Estimated by a model fitted to DFT

ML-r2SCAN+rVV10 run on tetragonal CuAl₂(110) deposited on cubic Sc₃InN(111) finished: work of separation = 2.59 J/m²
ML-r2SCAN+rVV10 run on γ′-Cu₃Al(100) deposited on triclinic Te₃SeO₈(001) (remark: this method failed a lab check: work of separation) finished: work of separation = 0.6 J/m²
ML-r2SCAN+rVV10 run on rhombohedral KLaS₂(101̄4) deposited on TiO₂(110) [P4₂/mnm] finished: work of separation = 0.63 J/m²
ML-r2SCAN+rVV10 run on CrB-type NiB(010) deposited on cubic LaMg₂(100) finished: work of separation = 2.32 J/m²
ML-r2SCAN+rVV10 run on tetragonal V₃B₂(100) deposited on antifluorite K₂Te(110) (remark: this method failed a lab check: work of separation) finished: work of separation = 0.98 J/m²
ML-r2SCAN+rVV10 run on Fm-3m LaH2(111) on P4/n SrBr2(100) (remark: this method failed a lab check: work of separation) finished: work of separation = 0.71 J/m²
ML-r2SCAN+rVV10 run on CsCl-type YbPd(110) deposited on trigonal BaMg₂Sb₂(0001) (remark: this method failed a lab check: work of separation) finished: work of separation = 1.28 J/m²
ML-r2SCAN+rVV10 run on β-W(100) deposited on cubic BaS(100) (remark: this method failed a lab check: work of separation) finished: work of separation = 1.35 J/m²
ML-r2SCAN+rVV10 run on Au(001) on top of Si-terminated W₅Si₃(110) (W5Si3 type) (remark: this method has passed no lab check, and failed one on pairs that react) finished: work of separation = 2.35 J/m²
ML-r2SCAN+rVV10 run on cubic ScAuSn(110) deposited on cubic ZnSe₂(110) finished: work of separation = 2.1 J/m²
ML-r2SCAN+rVV10 run on Co(0001) on top of Ta₂C(0001) (anti-CdI2 type) (remark: this method has passed no lab check, and failed one on pairs that react) finished: work of separation = 5.59 J/m²
ML-r2SCAN+rVV10 run on P63/mmc Hf(10-11) on Fm-3m NaCl(100) (remark: this method failed a lab check: work of separation) finished: work of separation = 0.55 J/m²